Machine-learning estimates, not calculations

Crystal; Method; Ideal work of separation (W_sep) [J/m^2]
P42/mnm IrO2(101) on P63/mmc Ta2AlC(0001); surrogate r2SCAN+rVV10; 5.86